Neural-network predictions for real and hypothetical materials:

We ran ML-DFT (r2SCAN) on HfZr3Si4 [#6] and found that its lowest plasma frequency is 2.63 eV. When Rb3TlSi5O12(OH)2 [#9] is calculated with ML-DFT (r2SCAN), the predicted least direct gap is 3.46 eV.